Lu4HfZrO10 (P4_2nm), Lu_i, in the growth that favours it most; ML-r²SCAN with HSE06 band edges (remark: further charges may be stable); defect formation energy with EF halfway between the VBM and CBM: -0.83 eV
Rb2VTe2S (P-1); ML-r²SCAN+rVV10; effective mass of a hole (m*h): 7.1 mₑ